{"formula": "SiO2 (silicon(IV) oxide)", "sg": "P21/c", "case": "Si-site Mg", "xc": "ML-hybrid DFT (HSE06)", "remark": "further charges may be stable", "transition level above valence band (+1/0) [eV]": 0.90}
{"formula": "amorphous Al81Ti14La5 oxide", "xc": "ML-DFT (r2SCAN)", "remark": "a learned potential made the glass", "static dielectric constant": 11.5}